All values below are estimates from a machine-learned model of what the named method would give, not calculations or measurements. Some random noise has been added.

At the ML-predicted HSE06 level, the E$_{bind}$ for neutral defects (positive means attraction) for Ag on Ce's site next to As on O's site in ceria (CeO2) is 3.7 eV.
Note on the 1NN complex of one Ag atom adsorbed on the sheet with substitutional Hf on the W site in 1L WS₂: pair binding energy (energy of the isolated neutral defects minus that of the neutral pair) with ML-predicted HSE06 is about 2.7 eV.
Within ML-predicted HSE06, the complex binding energy (positive if bound) for neutral pair from neutral constituents for the C–C complex (C_Cu–C_i) in cubic dicopper oxide (Pn-3m, #224) comes to 1.09 eV.
The predicted complex binding energy (energy released on pairing) for neutral pair from neutral constituents for a Co interstitial defect paired with substitutional Bi on the O site (Co(i)–Bi(O)) in cuprite cuprous oxide, using ML-predicted HSE06, is about 1.4 eV.
For a vacancy of O next to Ni on Hf's site in HfSiO4 (I41/amd), the E_bind for neutral pair from neutral constituents (positive = bound) at the ML-predicted HSE06 level of theory is about 4.9 eV.
For the Mo_{i}–Au_{Ti} center in antiferrodistortive SrTiO3, we find the ML-predicted HSE06 binding energy (positive if they attract) (between neutral defects) to be 6.38 eV.
Property: binding energy (positive if they attract) (between neutral defects); system: the O$_{\mathrm{i}}$-Ta$_{\mathrm{i}}$ complex in cubic cadmium telluride; ML-predicted HSE06 value: about 3.6 eV.
The entry for a N–B defect pair (N_{O}–B_{i}) in monoclinic Ga2O3 records the ML-predicted HSE06 binding energy (positive if they attract) (between neutral defects) as about 3.7 eV.
According to ML-predicted HSE06, the E_bind for neutral defects (energy released on pairing) for a defect pair of an O self-interstitial and interstitial Zr in α-tin monoxide equals 1.2 eV.
What does ML-predicted HSE06 give for the Eb (neutral pair from neutral constituents, > 0 is attractive) of a P vacancy paired with substitutional As on the Ga site (V_P–As_Ga) in GaP? 2.6 eV.
This section concerns an interstitial Li atom paired with an interstitial Zn atom in alpha-alumina, whose binding energy for neutral pair from neutral constituents (positive means attraction) in ML-predicted HSE06 is about -0.13 eV.
Note on the cadmium-lanthanum pair (Cd(Mg)–La(Mg)) in MgO: complex binding energy for neutral pair from neutral constituents (positive means attraction) with ML-predicted HSE06 is 1.16 eV.
The ML-predicted HSE06 prediction for the pairing energy (positive means attraction) for neutral defects of a defect pair of bromine substituting for oxygen and fluorine substituting for oxygen in corundum (alumina) is -0.3 eV.
Estimated pair dissociation energy (energy needed to split the neutral pair into isolated neutral defects) for Al at a site normally held by Te and an extra Na atom on the monolayer on neighbouring sites in 1L MoTe₂ (ML-predicted HSE06): 1.1 eV.
Note on a vacancy of Be next to Ru on Be's site in wurtzite BeO (P63mc): binding energy (positive if they attract) (between neutral defects) with ML-predicted HSE06 is about 7.61 eV.
The value we adopt for the ML-predicted HSE06 binding energy (isolated defects minus complex) for neutral defects of v_Zn-C_Se in cubic ZnSe is about 1.2 eV.
For a system consisting of a H substitutional on O neighboring a Hf substitutional on Sn (HO–HfSn) in rutile SnO$_{2}$, the ML-predicted HSE06 pair binding energy (energy cost of separating the pair) for neutral pair from neutral constituents is about 0.10 eV.
